CuRuP4 in P-6m2 by ML-r²SCAN -> reflectance (550 nm) 43.0 %
Ti3Ga2Pd4Ru6 in P4/mmm by ML-r²SCAN -> reflectance (550 nm) 60.6 %
Gd6Ag6H6Pd7Au4 in P-6m2 by ML-r²SCAN -> reflectance (550 nm) 48.7 %
YScBe2SiGe in C2 by ML-r²SCAN -> reflectance (550 nm) 44.8 %
YRh4Ge3 in I4/mmm by ML-r²SCAN -> reflectance (550 nm) 50.4 %
Zn4Ag3Sn in Ama2 by ML-r²SCAN -> reflectance (550 nm) 76.2 %
PdAu2Ag4 in C2/m by ML-r²SCAN -> reflectance (550 nm) 61.4 %
Zr3TiC4 in P3m1 by ML-r²SCAN -> reflectance (550 nm) 43.9 %
LaZrZnGe2Pd4 in P-4m2 by ML-r²SCAN -> reflectance (550 nm) 48.2 %
Zr2RhPd5 in Pbam by ML-r²SCAN -> reflectance (550 nm) 61.2 %
HfTi2 in Cmcm by ML-r²SCAN -> reflectance (550 nm) 60.5 %
In2HfAu in Cmcm by ML-r²SCAN -> reflectance (550 nm) 58.6 %
Au2AsBi in Pmmn by ML-r²SCAN -> reflectance (550 nm) 63.7 %
MgCu2Si in I4/mmm by ML-r²SCAN -> reflectance (550 nm) 66.3 %
Ca2Pt3Al4Ge in P-4m2 by ML-r²SCAN -> reflectance (550 nm) 65.5 %
SrGa2Sn4 in Cmmm by ML-r²SCAN -> reflectance (550 nm) 69.3 %
V2CrMn in P4/mmm by ML-r²SCAN -> reflectance (550 nm) 52.4 %
Y2BeB6 in Pbam by ML-r²SCAN -> reflectance (550 nm) 38.3 %
Ca2Pd4GaGe3 in P-4m2 by ML-r²SCAN -> reflectance (550 nm) 68.6 %
Sc2IrCuIn4 in Amm2 by ML-r²SCAN -> reflectance (550 nm) 51.6 %
NdZn13 in Fm-3c by ML-r²SCAN -> reflectance (550 nm) 65.1 %
Sc3Bi2Te in P-3m1 by ML-r2SCAN+rVV10 -> reflectance (550 nm) 41.4 %
Ni2InSi in Pmmn by ML-r²SCAN -> reflectance (550 nm) 52.8 %
Y6GeTe5 in C2/m by ML-r²SCAN -> reflectance (550 nm) 23.7 %